Machine-learning estimates, not calculations

At the surrogate HSE06 level, the first-neighbour pair formed by a single Cu interstitial and an interstitial Cu atom in monoclinic HfO2 shows a binding energy for E_F pinned at the host's own trapped hole's level of -1.6 eV.
At the ML-estimated HSE06 level, a nearest-neighbor pair of a Cu atom at an interstitial site and N replacing a C atom in 4H-SiC (space group P63mc) shows a complex binding energy with E_F at mid-gap of -0.45 eV.